{"formula": "double-layer CdPb2O2Cl2", "xc": "ML-r2SCAN+rVV10", "remark": "this method failed a lab check", "energy per unit area required to separate the layers [J/m2]": 0.358}
{"formula": "double-layer Bi2As2Te5", "xc": "ML-r2SCAN+rVV10", "remark": "this method failed a lab check", "energy per unit area required to separate the layers [J/m2]": 0.332}
{"formula": "CdBr2 bilayer (space group No. 166)", "xc": "ML-r2SCAN+rVV10", "remark": "this method failed a lab check", "energy per unit area required to separate the layers [J/m2]": 0.185}
{"formula": "double-layer Cu3Se2O6Cl2", "xc": "ML-r2SCAN+rVV10", "remark": "this method failed a lab check", "energy per unit area required to separate the layers [J/m2]": 0.270}
{"formula": "double-layer Pb5S2Cl6", "xc": "ML-r2SCAN+rVV10", "remark": "this method failed a lab check", "energy per unit area required to separate the layers [J/m2]": 0.316}
{"formula": "bilayer SnGeS3", "xc": "ML-r2SCAN+rVV10", "remark": "this method failed a lab check", "energy per unit area required to separate the layers [J/m2]": 0.290}
{"formula": "double-layer Sr2CuO2Br2", "xc": "ML-r2SCAN+rVV10", "remark": "this method failed a lab check", "energy per unit area required to separate the layers [J/m2]": 0.297}
{"formula": "bilayer CrS2", "xc": "ML-r2SCAN+rVV10", "remark": "this method failed a lab check", "energy per unit area required to separate the layers [J/m2]": 0.387}
{"formula": "bilayer chlorine", "xc": "ML-r2SCAN+rVV10", "remark": "this method failed a lab check", "energy per unit area required to separate the layers [J/m2]": 0.248}
{"formula": "double-layer AuSnS3", "xc": "ML-r2SCAN+rVV10", "remark": "this method failed a lab check", "energy per unit area required to separate the layers [J/m2]": 0.320}
{"formula": "double-layer Ga2SeTe", "xc": "ML-r2SCAN+rVV10", "remark": "this method failed a lab check", "energy per unit area required to separate the layers [J/m2]": 0.242}
{"formula": "double-layer NiSO3", "xc": "ML-r2SCAN+rVV10", "remark": "this method failed a lab check", "energy per unit area required to separate the layers [J/m2]": 0.326}
{"formula": "double-layer Bi3Te4", "xc": "ML-r2SCAN+rVV10", "remark": "this method failed a lab check", "energy per unit area required to separate the layers [J/m2]": 0.332}
{"formula": "bilayer ThSe2", "xc": "ML-r2SCAN+rVV10", "remark": "this method failed a lab check", "energy per unit area required to separate the layers [J/m2]": 0.309}
{"formula": "bilayer TaFeTe3", "xc": "ML-r2SCAN+rVV10", "remark": "this method failed a lab check", "energy per unit area required to separate the layers [J/m2]": 0.334}
{"formula": "bilayer ScAgGe2S6", "xc": "ML-r2SCAN+rVV10", "remark": "this method failed a lab check", "energy per unit area required to separate the layers [J/m2]": 0.274}